# Neural-network predictions (not calculations)

Compound & Space group & System & Theory & Remark & Result \\
\hline
lutetium oxide fluoride (LuOF) & P4/nmm & - & ML-r2SCAN meta-GGA & - & average electron effective mass 0.5 m_0 \\
Hf3AsP3 & R3m & - & ML-HSE06 hybrid DFT & - & predicted bandgap energy 0.0 eV \\
YSc$_3$Se$_6$ & P2$_1$/m & Mg-for-Sc substitution ($\mathrm{Mg_{Sc}}$) & ML-r2SCAN with HSE06 band edges & further charges may be stable & (-/0) acceptor level above the valence band 0.0 eV \\
RbBO$_3$ & P2$_1$/c & N-for-O substitution ($\mathrm{N_{O}}$) & ML-r2SCAN with HSE06 band edges & further charges may be stable & (-/0) acceptor level above the valence band 3.1 eV \\
a-ZrO$_2$ with a crystalline Si$_3$TiN$_4$ metal gate & - & - & ML-r2SCAN meta-GGA & a learned potential made the glass & unrelaxed interfacial separation energy per unit area 2.8 J/m^2 \\
KMn(SO$_4$)$_2$ & C2/m & - & ML-r2SCAN+U & - & average electron effective mass 9 m_0 \\
AlSb$_5$ & Amm2 & - & ML-r2SCAN meta-GGA & - & bare plasma frequency ω$_{pl}$ 3.9 eV \\
CaAg/ZnTe(110) Schottky junction & - & - & ML-r2SCAN with HSE06 band edges & this method failed a lab check & n-type Schottky barrier 0.6 eV \\
Ba & Im-3m & dilute Ta solute & ML-r2SCAN meta-GGA & - & solution energy E$_{sol}$ (elemental solute reference) 2.1 eV \\
CaScHfN3 & P63/mmc & - & ML-HSE06+D3 & - & predicted bandgap energy 1.3 eV \\
SrCaAl$_4$Hg$_5$S$_{13}$ & P-1 & - & ML-HSE06 hybrid DFT & - & predicted bandgap energy 2.8 eV \\
MgLiPO$_4$ & Cmcm & - & ML-r2SCAN meta-GGA & - & ε$_∞$ 2.6 \\
TcPSe(010) surface & Pmn2$_1$ & - & ML-r2SCAN+rVV10 & - & work function Φ 5.1 eV \\
ZnScAlO$_4$ & Cmcm & - & ML-r2SCAN meta-GGA & - & static ε$_r$ 15 \\
Cu₂ScTeO₂ & Imm2 & (010) surface & ML-r2SCAN meta-GGA & - & surface energy per unit area 0.5 J/m^2 \\
VSb$_2$/α-Ga$_2$O$_3$(0001) Schottky junction & - & - & ML-r2SCAN meta-GGA & - & energy per unit interface area 0.9 J/m^2 \\
ScCrNbO$_6$ & P-31c & - & ML-r2SCAN+U & without LO-TO splitting & top zone-centre optical mode 771 cm⁻¹ \\
CaSm2Se4 & C2/m & (31-1) surface & ML-r2SCAN+rVV10 & - & surface energy per unit area 0.6 J/m^2 \\
Ba(BrO3)2 & Pa-3 & - & ML-r2SCAN+rVV10 & - & hole effective mass 8 m_0 \\
InAlS$_3$(11-20) surface & P6$_1$ & - & ML-r2SCAN meta-GGA & - & valence band maximum below the vacuum level 6.4 eV \\
Mn$_3$FeSi$_8$Rh$_8$ & Cmm2 & - & ML-r2SCAN meta-GGA & - & predicted bandgap energy 0.0 eV \\
cubic HoRh(110) on a cubic MgO(100) substrate & - & - & ML-r2SCAN+rVV10 with HSE06 band edges & this method failed a lab check; 4f levels left out & n-type Schottky barrier 2.4 eV \\
a-Al$_2$O$_3$ with a crystalline HfZrN$_2$ metal gate, with 2 O/nm² at the interface & - & - & ML-r2SCAN meta-GGA & a learned potential made the glass; this method failed a lab check & effective work function 3.9 eV \\
GaAs0.3125P0.6875/GaSb on GaSb(001) & - & - & ML-HSE06+SOC & this method failed a lab check & conduction band step from the first layer to the second layer 0.6 eV \\